Estimates, from a fitted model

# ML-estimated band gap [eV]; ML-estimated formation energy [eV/at.]; ML-estimated highest zone-centre phonon frequency [cm⁻¹]; ML-estimated thermal conductivity [W/(m K)]; ML-estimated volume per atom [Å³ per atom]
Cs2Rb2PdBr8 1.4 -1.44 240 0.464 37.8
NaBiTiO4 3.2 -2.33 820 1.32 13.41
Ni0.8Cd0.2O 2.9 -1.25 510 9.3 9.81
Li3YbNb2Se2O14 3.4 -2.20 1000 1.95 13.03
TiSeO 0.51 -2.18 580 4.20 17.16
Ba2GdAlTe5 1.5 -1.53 290 0.65 35.0
Sn0.08Ca0.92Se 3.3 -2.13 210 3.05 26.0
Rb6Bi2Pt3I18Br6 1.3 -0.84 200 0.311 39.3
BaNd2S4 2.8 -2.41 310 1.38 25.9
SrPrNaS3 3.4 -2.16 270 1.86 25.1
Na2TiSi3TeO12 3.5 -2.58 1100 2.15 12.56
In0.09Ga0.91N 2.9 -0.65 710 34.3 11.83
Rb2Ge2S7 (C2/c) 2.7 -0.75 470 1.21 27.7
Na0.375Tl0.125GePb1.75S4 2.0 -0.56 420 0.56 24.9
AlAs0.2Sb0.8 1.6 -0.32 350 16.6 27.6
RbNa6GdSe5 2.7 -1.43 220 1.16 27.5